# Predictions of a model fitted to DFT

a-Si0.5Ca0.5O0.61N0.59 by ML-r2SCAN+rVV10 (remark: a learned potential made the glass) → gravimetric density 2.9 g/cm^3
hafnium boron aluminum oxynitride glass (Hf0.47B0.29Al0.24O0.904N0.554) by ML-r2SCAN+rVV10 (remark: a learned potential made the glass) → gravimetric density 6.7 g/cm^3
amorphous B51Zr27Ta22 oxide by ML-r2SCAN+rVV10 (remark: a learned potential made the glass) → gravimetric density 4.6 g/cm^3
amorphous In54Ge36Zr10 by ML-r2SCAN+rVV10 (remark: a learned potential made the glass) → gravimetric density 6.6 g/cm^3
amorphous Si68B25Zr7 oxide by ML-r2SCAN+rVV10 (remark: a learned potential made the glass) → gravimetric density 2.3 g/cm^3
amorphous Ba85Nb15 oxide by ML-r2SCAN+rVV10 (remark: a learned potential made the glass) → gravimetric density 5.4 g/cm^3
Co66Mg34 amorphous alloy by ML-DFT (r2SCAN) (remark: a learned potential made the glass) → gravimetric density 5.7 g/cm^3
a-B2O3-SiO2-ZrO2 (29.4 mol% SiO2 and 23.5 mol% ZrO2, balance B2O3) by ML-r2SCAN+rVV10 (remark: a learned potential made the glass) → gravimetric density 2.6 g/cm^3